Surrogate-model predictions (not first-principles results):

[ML-r2SCAN+rVV10 with HSE06 band edges] rhombohedral GeTe(11-20) deposited on AgCoO2(10-10): band offset VBM(GeTe) − VBM(AgCoO2) = 1.66 eV
[ML-HSE] Cs3NpIn2Pb2S9 [P-1]: predicted Eg = 1.68 eV
[ML-r²SCAN] Ba2Zn2P2O [P63/mmc]: static dielectric constant κ = 19.1
[ML-r²SCAN] Ba2AsF (10-14) [R-3m]: ionization potential = 2.77 eV
[ML-r²SCAN] LiTa2B2N2 [R-3m], (0001) surface: γ_surf = 0.90 J/m^2
[ML-r²SCAN] crystalline AlW on amorphous Al2O3 (remark: a learned potential made the glass): unrelaxed Wad = 2.29 J/m^2
[ML-r2SCAN+rVV10] Zn(10-10) contact to single-layer ZrS3: work per unit area to rigidly separate the interface = 0.38 J/m^2
[ML-HSE06 + SOC] Al0.625Ga0.375As0.6875P0.3125/Ge0.40625Si0.59375 interface, strained to Ge (110) (remark: this method failed a lab check): band offset VBM(Al0.625Ga0.375As0.6875P0.3125) − VBM(Si0.59375Ge0.40625) = -0.65 eV
[ML-r2SCAN+rVV10 with HSE06 band edges] zircon-structured YPO4(100)/Sb(0001) interface: ΦBn = 3.70 eV
[ML-RPBE] NbZn3Te [Amm2], (001) surface: E_ads(H) from RPBE = -0.07 eV
[an ML model of the study of adsorption in HSE06 (starting from r2SCAN+rVV10's structures)] BaRh2Ga5 (001) [Immm]: S adsorption energy (HSE06) = -1.78 eV
[ML-r2SCAN+rVV10 with HSE06 band edges] zircon-structured HfSiO4(100)/Ce(001) interface: ΦBn = 1.91 eV